Crystal, Space group, Theory, n_∞
Sr2Ti3Mn2Ge3F30, #225, ML-r²SCAN+U shifted to the HSE06 gap, 1.487
CaCr2Bi2Mo2PdO12, Pc, ML-r²SCAN+U shifted to the HSE06 gap, 2.66
C12H8Ag3N3O7, #2, ML-r²SCAN+rVV10 shifted to the HSE06 gap, 1.90
Bi3InS6, #160, ML-r²SCAN shifted to the HSE06 gap + SOC, 3.57
C6H6LaNO8S, P-1, ML-r²SCAN+rVV10 shifted to the HSE06 gap, 1.79
Sr2GdWO6, #12, ML-r²SCAN+U shifted to the HSE06 gap, 2.12
Rb8Au2O3, #12, ML-r²SCAN+rVV10 shifted to the HSE06 gap, 1.91
Ra2YTaO6, #12, ML-r²SCAN shifted to the HSE06 gap, 2.02
Ba5Ca2Sb4O2, #12, ML-r²SCAN+rVV10 shifted to the HSE06 gap, 2.90
Cs3Mg2Br5F2, I4/mmm, ML-r²SCAN+rVV10 shifted to the HSE06 gap, 1.72
C12H9BrF3TiO, #2, ML-r²SCAN+rVV10 shifted to the HSE06 gap, 1.79
CaGa2Co2Si4Ni5O20, Pbam, ML-r²SCAN+U shifted to the HSE06 gap, 1.90
PScZn2S6, #11, ML-r²SCAN shifted to the HSE06 gap, 2.32
CuFe2(AsO4)2(OH)2, #14, ML-r²SCAN+U shifted to the HSE06 gap, 1.85
CdFeV4O12, #5, ML-r²SCAN+U shifted to the HSE06 gap, 2.15
Rb2UCl6 (rubidium hexachlorouranate(IV)), #14, ML-r²SCAN+U shifted to the HSE06 gap, 1.65